zinc orthogermanate (I4̄2d, tetragonal)
functional: ML-r2SCAN
ionic permittivity: 5

Tm2S3 (P63/mcm), (10-10) surface
functional: ML-r2SCAN
remark: 4f levels left out
estimated Eg,surf: 1.8 eV

HfZr₈AlCdMo (C2/m, monoclinic)
functional: ML-r2SCAN
K: 102 GPa

Sr₅Cu₃ (I4/mcm, tetragonal)
functional: ML-r2SCAN
ε2 at 3 eV excluding the intraband (Drude) term: 3.9

La3Cu3Sb4 (I-43d)
functional: ML-r2SCAN
K: 75 GPa

K₂CoSnO₄ (Fddd, orthorhombic)
functional: ML-r2SCAN+U
min(E_non-FM) − EFM: -4 meV per magnetic atom

Gd2OSeF2 (P63/m)
functional: ML-r2SCAN
AU: 0.11

SrCa₂In₆O₁₂ (P6̄, hexagonal)
functional: ML-r2SCAN
maximum shear piezoelectric coefficient d: 4 pC/N

Sc2InGe4 (Pmmn)
functional: ML-r2SCAN
vibrational zero-point energy: 28 meV per atom

NH₃AlH₃ (Pmn2₁, orthorhombic)
functional: ML-r2SCAN+rVV10
hole DOS mass mdh: 3.3 m₀

Ti₆Si₂SbSe₃ (C2/m, monoclinic)
functional: ML-r2SCAN+rVV10
C_abs/V of a small sphere in water (700–1350 nm): 6.0 μm²/μm³

Gd₈Si₁₁ (Imm2, orthorhombic)
functional: ML-r2SCAN
solar absorptance αs (opaque): 47 %

La6Al4Zn8Ga3Pd3 (Pmm2)
functional: ML-r2SCAN
plasmonic figure of merit −ε′/ε″ at 633 nm: 0.1

Na3MoBr7 (Cm), at 300 K
functional: ML-r2SCAN+U+rVV10
phonon frequency at which cumulative κ_lat reaches 50% of the total: 24 cm⁻¹

Pd₆SnSbTe (I4mm, tetragonal)
functional: ML-r2SCAN
E_form (SOC): -0.4 eV per atom

InBi–AlGaAs₂(001) interface
functional: ML-r2SCAN with HSE06 band edges
remark: this method failed a lab check
EF − Ev at the interface: 0.7 eV

Cu₈Y₇GaGe₈S₈ (C2, monoclinic)
functional: ML-HSEsol
volume per atom: 18 A^3/atom

Tl2PbCo(InO2)6 (Fmmm)
functional: ML-r2SCAN
frequency of the highest phonon mode: 624 cm⁻¹

NiCuSi₂ (P4̄m2, tetragonal)
functional: ML-r2SCAN
degree of spin polarization of the current: 22 %

Pt2IrPd (P4/mmm)
functional: ML-r2SCAN
C_abs/V of a small sphere in water (700–1350 nm): 1.6 μm²/μm³

LiCeGe₂ (Pnma, orthorhombic)
functional: ML-r2SCAN
real part of the dielectric function at 633 nm: 10

La5Ag2Ga (I4/mcm)
functional: ML-r2SCAN
lowest free-carrier plasma energy: 1.9 eV

VCo₃ (P3̄m1, trigonal)
functional: ML-r2SCAN
maximum local magnetic moment: 1.5 μ_B

La₄Ni₃AgRu₂ (R3̄m, rhombohedral)
functional: ML-r2SCAN
N(EF): 0.63 per eV per atom